Estimated by a model fitted to DFT

At the estimated HSE06 level, the F_i–Li_Si center in alpha-quartz silica (remark: shallow levels aren't counted) shows a charge-state transition level (3-/4-) referenced to the VBM of 5.18 eV.
According to ML-predicted HSE06, Hf interstitial migration in zirconium dioxide (P4_2/nmc) (tetragonal, +4 charge state) has a migration barrier of 2.77 eV.
According to ML-predicted HSE06, the Cd_In–Al_In center in bixbyite indium(III) oxide (remark: shallow levels aren't counted) has a charge-state transition level (+/0) under the CBM of 2.09 eV.
According to ML-predicted HSE06, the Mn_i–Mg_Hf center in ferroelectric orthorhombic hafnia (remark: shallow levels aren't counted) has a charge-state transition level (4-/5-) referenced to the VBM of 6.02 eV.